Estimates, from a fitted model

ML-estimated coefficient of thermal conductivity [W/m·K]:
BaH2O4Si2: 2.37
BaBr3F17: 0.86
As2GeMg4Sb2: 2.36
Al2BaGeS6: 1.01
AgSbTe1.99S0.01: 10.4
F8Li2LuRh: 1.59
Cd0.41Hg0.59Se (space group #216): 1.05
Ca3.85Sr0.15GdY3O10: 1.70
CdCl14H2Sb2 (space group #14): 0.74
AsCr6S4: 2.57
AsLa3O6: 1.88
BaBe2Bi2 (space group #164): 4.21
GdPt5: 25.7
Cl2CsTl: 0.408
B2BaBe2FNaO6: 2.21
potassium gallium disulfide: 2.77
Sm2Be2PbO7 (space group P-421m): 2.68
Zr0.38Ti0.62S3: 3.19
Er4Cd3SeS8: 1.93
Y0.07Ga0.93As: 8.2
Ag3Br14Rb3Si2: 0.242
Fe2O7Si2: 7.5
Al2FeS4: 2.80
CrS3Sn: 1.53
Mg3Al2Ru3O12: 5.0
NaO6SmTi2: 1.90
PdSbTm: 3.04
NaTe3: 1.01
Bi2Cd2Yb: 1.95
Ge0.07Sn0.93S: 1.03
PdSbTi: 3.09
CuTbYb2 (space group #129): 8.7